amorphous W61Pt17Co17B5 by ML-r2SCAN meta-GGA (remark: a learned potential made the glass) => per-atom formation energy 0.19 eV per atom
Ga₀.₁₂₅Al₀.₈₇₅P–AlP₀.₈₁₂₅As₀.₁₈₇₅ heterointerface, strained to Ge (110) by ML-HSE06 + spin-orbit coupling (remark: this method failed a lab check) => conduction band offset ΔE_c (positive if lower in Al₀.₈₇₅Ga₀.₁₂₅P) -0.01 eV
Cd4 S1 Se1 Te2 [I-42m, #121] by ML-HSE06 hybrid DFT => electronic part of the relative permittivity (ε_el) 6.46
O11 Te4 Tm2 [C2/c, #15] by ML-r2SCAN meta-GGA => K_0 66 GPa
CsRb2Nd2GdSe12 [Ama2], Cs on Se's site, in the growth that favours it most by ML-r2SCAN with HSE06 band edges (remark: further charges may be stable) => formation energy (E_F = E_g/2) 2.34 eV
LaAl(PO4)2 [P-3] by ML-r2SCAN meta-GGA => K_0 85 GPa
diamond (C), substitutional B dopant (B_C) by an ML model of the study of a defect (r2SCAN, against HSE06's band edges) (remark: further charges may be stable) => ΔE_f of the defect at midgap under optimal growth conditions for its formation 0.95 eV
Mo1 O48 Sr8 W7 Zr8 [P-31c, #163] by ML-r2SCAN meta-GGA => average electron effective mass 8.1 m_e